Please note that all values here are machine-learned estimates of the indicated method's results, not actual calculations or measurements. Some random noise has been added.

The value we adopt for the ML-predicted HSE06 pair stabilization energy (energy saved by combining two neutral defects into a neutral complex) of SiGe, ordered as zinc blende (the real alloy is random) containing Au substituting for Ge and H on the Si sublattice as nearest neighbours is 1.6 eV.
Within the ML-predicted HSE06 approximation, the capture energy (drop in energy on adding one neutral interstitial to the neutral cluster) for a single Mo interstitial added to the dopant-decorated vacancy In2V in Ge (Fd-3m) takes the value 1.8 eV.
The table lists the ML-predicted HSE06 pair stabilization energy (energy saved by combining two neutral defects into a neutral complex) for the Al_Si substitutional defect immediately neighbouring the Co interstitial in SiGe (F-43m) as about 1.19 eV.
The ML-predicted r2SCAN+rVV10 result for the relaxed work of adhesion of the Sn(100)/anti-anatase-type Mo2N(101) interface after the addition of a sheet density of 1.2e15 Cl atoms per cm² (remark: this method has passed no lab check, and failed one on pairs that react) is 0.7 J/m2.
In ML-predicted r2SCAN, the segregation energy (dopant energy at the best interface site minus that inside the semiconductor) associated with one F atom in an interstitial position at the junction of LaSe and SiGe(001) (remark: an idealized interface) is -2.4 eV.
For NiAl(110) on fluorite-type CoSi2(111) with a sheet density of 8.2e14 O atoms per cm² trapped beneath the film (remark: not checked against measurements), the relaxed work of separation (impurity left on the energetically preferred surface) expected from ML-predicted r2SCAN is 1.21 J/m2.
At the ML-predicted r2SCAN level, the segregation energy (dopant energy at the best interface site minus that inside the semiconductor) for Te substituting for Si located at the Si(001)/amorphous Zr0.6Tm0.4O1.54N0.17 boundary (remark: an idealized interface; a learned potential made the glass) is -1.5 eV.
If ML-predicted r2SCAN is used for CuPd(110) on Sr-ended SrVO3(001) (cubic perovskite structure) with 12.3 atoms/nm² of Cl between them (remark: not checked against measurements), the resulting work of separation (relaxed, with the impurity staying on whichever surface gives the lower energy) is 0.96 J/m2.
Method: ML-predicted r2SCAN; property: dopant segregation energy (positive if the dopant prefers the semiconductor interior to every interface site); structure: a single Cu interstitial at an interface site in the Pt3Si/SiGe(110) stack (remark: an idealized interface); value: -2.5 eV.
According to ML-predicted HSE06, the neutral-state binding energy for the 1NN complex of an interstitial Al atom with a single Sb atom replacing O in GeO2 (P3121) equals 1.68 eV.
